# Surrogate-model predictions for possibly hypothetical materials

Compound & Symmetry & System & Method & Remark & Result \\
\hline
C15H16INO4 & P21 & - & ML-r2SCAN+rVV10 & - & electron effective mass 8.6 m_e \\
cubic Mo3Ge(111)/NaCl-type LuN(100) & - & - & ML-r2SCAN+rVV10 with HSE06 band edges & this method failed a lab check & Schottky barrier to the conduction band -0.07 eV \\
interface between TiRu and Ga2AsSb(110) & - & - & ML-DFT-r2SCAN & - & interface energy E_int 0.97 J/m² \\
amorphous silicon lanthanum aluminum oxynitride (Si0.5La0.3Al0.2O0.734N0.677) & - & - & ML-DFT-r2SCAN & a learned potential made the glass & static relative permittivity 14.1 \\
fcc Cu(110)/tetragonal BaTiO3(100) & - & - & ML-r2SCAN+rVV10 with HSE06 band edges & this method failed a lab check & Schottky barrier to the conduction band 0.10 eV \\
Sr2Mn3SnGe8C2 & P63/mmc & - & ML-DFT-r2SCAN & - & estimated bandgap 0.00 eV \\
Hf3Ti3CuN4 & P-42m & - & ML-DFT-r2SCAN & - & electron-phonon resistivity at 300 K 40.5 μΩ-cm \\
K2Ga6Ge3Te14 & P-3m1 & (0001) surface & ML-r2SCAN+rVV10 & - & VBM depth below vacuum 4.52 eV \\